Rough figures, taken from calculations and perturbed at random

3C-SiC, empty Si lattice site immediately neighbouring substitutional C on the Si site; approximate HSE06 (remark: C_Si–v_Si(+1) can rearrange into a lower defect; C_Si–v_Si can rearrange into a lower defect; v_Si(+1) can rearrange into a lower defect; v_Si can rearrange into a lower defect); pair binding energy at total charge +1: 1.25 eV
monoclinic ZrO2, Ga on Zr's site next to Hf on Zr's site; approximate HSE06; complex binding energy, Ga_Zr(0) + Hf_Zr(0) → Ga_Zr–Hf_Zr(0): -0.19 eV
alpha-Al2O3 [R-3c], Cl on O's site next to a vacancy of Al; approximate HSE06 (remark: Cl_O–v_Al can rearrange into a lower defect); transition level below conduction band (+1/0): 6.92 eV
crystalline InGaZnO4, with Ga and Zn ordered in rows, interstitial H atom adjacent to a single W atom replacing In; approximate HSE06 (remark: at or just beyond a band edge in HSE06); location of ε(+2/+1) above the valence band edge: 3.22 eV